Surrogate-model predictions

[ML-predicted r2SCAN+rVV10] Pd(110)/YbIn(111): ideal work of separation (W_sep) = 3.7 J/m²